Estimates, from a fitted model

For each compound: ML-estimated band gap [eV]; ML-estimated compression modulus [GPa]; ML-estimated Young's modulus [GPa]; ML-estimated formation enthalpy [eV/at.]
Tl6SeCl4 (P4/mnc), 2.13 20.6 21.2 -0.9
BaCr2In4NiSe11, 0.84 45.8 54 -0.8
BaLiSe3, 1.58 34.6 46.5 -1.4
NdCd2SmAs2O2, 1.60 83 99 -1.9
Pb(Cr3S4)2 (R-3), 0.81 72 99 -0.8
Na0.25Tl0.75SbTe3, 0.53 26.5 29.7 -0.21
TiS1.92O0.08, 0.74 45.8 68 -1.5
AlGe0.2O0.8Se, 3.19 41.7 61 -1.8